Estimated by a model fitted to DFT

Calculations on the Re<sub>Mo</sub>–Te<sub>S</sub> pair in molybdenite (molybdenum disulfide) (No. 194) with estimated HSE06 yield an association energy (Re<sub>Mo</sub><sup>0</sup> + Te<sub>S</sub><sup>0</sup> -> (Re<sub>Mo</sub>-Te<sub>S</sub>)<sup>0</sup>, positive = bound) of 0 eV.

Calculations on the Be<sub>i</sub>–K<sub>i</sub> pair in bixbyite indium oxide with surrogate HSE06 yield an association energy (Fermi energy at mid-gap, positive = bound) of -0.53 eV.